Machine-learning estimates, not calculations

Compound  Functional  Remark  Separation work [J/m^2]
I4/mmm HfH2(101) on P42/nmc ZrO2(001)  estimated r²SCAN+rVV10  this method failed a lab check: work of separation  1.75
hexagonal WC (11-20) with a hexagonal TaB$_{2}$ (0001) overlayer  estimated r²SCAN+rVV10  -  5.23
cubic ZnSe$_{2}$ (110) with a tetragonal CoGa$_{3}$ (001) overlayer  estimated r²SCAN+rVV10  this method failed a lab check: work of separation  1.92
orthorhombic LaRh (010) with a B1 NdSb (100) overlayer  estimated r²SCAN+rVV10  -  1.12
Immm V3B4(001) on R-3m GaGeTe(0001)  estimated r²SCAN+rVV10  this method failed a lab check: work of separation  1.55
MoSi2-type OsAl$_{2}$ (001) with a rhombohedral BaTiF$_{6}$ (10-10) overlayer  estimated r²SCAN+rVV10  -  0.94
P63/mmc TiSe(10-10) on P4/mmm TaRu(110)  estimated r²SCAN+rVV10  -  2.58
cubic SrF$_{2}$ (111) with a D0a Cu$_{3}$Al (001) overlayer  estimated r²SCAN+rVV10  this method failed a lab check: work of separation  0.48